Predictions of a model fitted to DFT for known or invented materials

ML-r2SCAN run on H7Ni2V2 (P-4m2) finished: net spin moment = 0.001 μ_B/atom